# Values estimated by a neural network for possibly hypothetical materials

At the ML-r²SCAN+rVV10 with HSE06 band edges level, the cubic CdSe(110)/AgAlO2(10-10) heterojunction shows a valence offset (film less substrate) of 0.79 eV.
At the ML-r²SCAN+rVV10 with HSE06 band edges level, the monoclinic Al2O3(100)/KCl(100) heterojunction shows a valence offset (film less substrate) of -0.16 eV.
At the ML-r²SCAN+rVV10 with HSE06 band edges level, R-3m NaInSe2(01-12) on R-3m SnSb2Te4(0001), fit 2 shows a valence offset (film less substrate) of -1.67 eV.
At the ML-r²SCAN+rVV10 with HSE06 band edges level, the InNbO4(110)/NaCl(110) heterojunction shows a valence offset (film less substrate) of 0.03 eV.
At the ML-r²SCAN+rVV10 with HSE06 band edges level, R-3 MgTiO3(0001) on R-3m Bi2Te2Se(0001) shows a valence offset (film less substrate) of -1.37 eV.
According to ML-r²SCAN+rVV10 with HSE06 band edges, the hexagonal MoS2(0001)/CaAl4O7(100) heterojunction has a valence offset (film less substrate) of 1.37 eV.
According to ML-r²SCAN+rVV10 with HSE06 band edges, the tetragonal GeO2(100)/Cu2ZnSiTe4(001) heterojunction has a valence offset (film less substrate) of -3.73 eV.
According to ML-r²SCAN+rVV10 with HSE06 band edges, the Y3TaO7(010)/ThNiSn(100) heterojunction has a valence offset (film less substrate) of -3.56 eV.
According to ML-r²SCAN+rVV10 with HSE06 band edges, the GeSe(100)/Cs2HgO2(110) heterojunction has a valence offset (film less substrate) of 1.46 eV.
At the ML-r²SCAN+rVV10 with HSE06 band edges level, the VFeSb(110)/rhombohedral Ga2O3(0001) heterojunction shows a valence offset (film less substrate) of 3.10 eV.
At the ML-r²SCAN+rVV10 with HSE06 band edges level, the Lu2WO6(100)/triclinic HfZrO4(001) [baddeleyite (001)] heterojunction shows a valence offset (film less substrate) of -0.40 eV.
According to ML-r²SCAN+rVV10 with HSE06 band edges, the NaCl(100)/Lu2SiO5(10-1) heterojunction has a valence offset (film less substrate) of -0.37 eV.
According to ML-r²SCAN+rVV10 with HSE06 band edges, the YF3(111)/Ge2ON2(110) heterojunction has a valence offset (film less substrate) of -3.43 eV.
According to ML-r²SCAN+rVV10 with HSE06 band edges, the ZnF2(110)/PbS(100) heterojunction has a valence offset (film less substrate) of -5.02 eV.
According to ML-r²SCAN+rVV10 with HSE06 band edges, P-3m1 Ba3MgNb2O9(0001) on P3221 SiO2(10-11), fit 3 has a valence offset (film less substrate) of 3.04 eV.
According to ML-r²SCAN+rVV10 with HSE06 band edges, P21/m ZrSe3(001) on I4/mmm Sr2ZnN2(001) has a valence offset (film less substrate) of -0.36 eV.